ML-r²SCAN+rVV10 with HSE06 band edges gives Ag(111) in contact with LiAlO₂(100) (γ-LiAlO2 structure) an n-type Schottky barrier of 2.54 eV.

ML-r²SCAN+rVV10 gives Ni₀.₆₆H₀.₃₄ glass (2.452 g/cm3) (remark: a learned potential made the glass) an elastic modulus (E) of 174 GPa.

ML-r²SCAN on a learned potential's paths predicts that Cu vacancy diffusion in Sr₃Cu₂O₄ (C2/c, monoclinic) (ion charge: 2, path: the easiest) has an activation barrier for hopping of 1.49 eV.

ML-r²SCAN+rVV10 with HSE06 band edges predicts that the Sb_Sn defect in CuAlSnS₄ (P4₁22, tetragonal) (remark: further charges may be stable) has a (0/+) defect level above the top of the valence band of 1.01 eV.

ML-G0W0 with spin-orbit coupling predicts that ScSi₃N₅ (C2/m, monoclinic) has a predicted band-gap energy of 4.54 eV.

ML-r²SCAN+U and HSE06 predicts that YWO₄ (C2, monoclinic) has a static relative permittivity of 21.8.

ML-r2SCAN predicts that the (102) surface of Al32In16P15N (I-4) has a γ_surf of 0.78 J/m^2.

ML-r2SCAN predicts that the (001) surface of CaYSbSe4 (P2/m) has an IP of 5.63 eV.

ML-r²SCAN+rVV10 with HSE06 band edges gives monolayer PdSe₂ in contact with RhTe₂ (remark: this method failed a lab check) an n-type Schottky barrier of 1.22 eV.

ML-r2SCAN gives the (11-22) surface of LaO2 (P6222) (from the bulk band edges) an IP of 5.06 eV.

ML-r2SCAN gives Sr4Zn3GaH4 (Pmm2) a predicted band-gap energy of 0.00 eV.

ML-r2SCAN gives RbPtSn (C2/m, monoclinic) a predicted band-gap energy of 0.00 eV.

ML-DD-RSH-CAM gives Li on Sr's site in Sr3SiO (Pnma) (remark: further charges may be stable) a (-/0) defect level above the top of the valence band of 0.00 eV.

ML-r²SCAN+rVV10 predicts that InGaO₃(112̄0) on a tetragonal HfO₂(101) substrate (remark: this method failed a lab check) has a work per unit area to separate the interface into two free surfaces of 1.67 J/m^2.

ML-r²SCAN with HSE06 band edges predicts that the GdB₆/diamond(001) contact (remark: this method failed a lab check; 4f levels left out) has an n-type Schottky barrier of 4.56 eV.

ML-r²SCAN+rVV10 with HSE06 band edges predicts that the Li_Mg defect in AgMg₂GaTe₄ (I4̄2m, tetragonal) (at the allowed chemical potentials that minimize its formation energy) (remark: further charges may be stable) has a defect formation energy at mid-gap of 0.08 eV.

ML-r2SCAN predicts that ScRhBi₂ (Pmc2₁, orthorhombic) has a predicted band-gap energy of 0.00 eV.

ML-HSE06 predicts that the (001) facet of ZnAu₂F₈ (P2₁/c, monoclinic) (from the bulk band edges) has an IP of 10.68 eV.

ML-r2SCAN predicts that a Hf₃Ba gate on a-SiO₂ (remark: a learned potential made the glass) has a work of separation with slabs frozen at the interface geometry of 2.39 J/m^2.

ML-r2SCAN predicts that Ni2Ga3 on ZnO(10-10) has an interfacial energy γ of 1.29 J/m^2.

ML-r2SCAN predicts that amorphous Co52B31Nb17 (remark: a learned potential made the glass) has a mass density ρm of 8.12 g/cm³.

ML-HSE06 with spin–orbit coupling predicts that the Al₀.₁₂₅Ga₀.₈₇₅As₀.₆₈₇₅P₀.₃₁₂₅–Ge₁₋ₓSnₓ (x = 0.125) heterointerface, (001) orientation, at the in-plane lattice constant of GaAs (remark: this method failed a lab check) has an Ev(first layer) - Ev(second layer) of -0.99 eV.

ML-r²SCAN+rVV10 predicts that C16H16O14U (P-1) has an effective mass of electrons of 34 m0.

ML-HSE06 gives the F_O defect in K₄As₂O₅ (Cm, monoclinic) (remark: further charges may be stable) a (0/+) defect level above the top of the valence band of 2.32 eV.

ML-r2SCAN predicts that Zr4In6Pd5Au15 (I41/amd) has an ωp of 3.30 eV.

ML-r2SCAN predicts that YAg₃F₆ (Pc, monoclinic) has an effective mass of electrons of 0.58 m0.

ML-r²SCAN+rVV10 with HSE06 band edges predicts that Al(111) in contact with ZrO₂(1̄11) (baddeleyite structure) has an n-type Schottky barrier of 1.10 eV.

ML-r²SCAN with HSE06's shift gives amorphous Ge16Se44Te40 (remark: a learned potential made the glass; this method failed a lab check) a predicted Eg (Tauc) of 0.98 eV.

ML-HSE06 with spin–orbit coupling gives the HgₓMg₁₋ₓSe (x = 0.125)–HgₓCd₁₋ₓS (x = 0.5) heterointerface, (001) orientation, at the in-plane lattice constant of In₀.₅₆₂₅Ga₀.₄₃₇₅As (remark: this method failed a lab check) an Ev(first layer) - Ev(second layer) of -0.30 eV.

ML-r²SCAN+rVV10 predicts that the NbCoS₄ homobilayer (remark: this method failed a lab check) has an energy per unit area required to separate the layers of 0.347 J/m^2.

ML-r²SCAN+rVV10 gives the (041) facet of TlCuTeSe₃ (Cmcm, orthorhombic) a work function φ of 4.87 eV.

ML-r2SCAN predicts that LiZn₈W₉N₁₈ (P3m1, trigonal) has a predicted band-gap energy of 0.00 eV.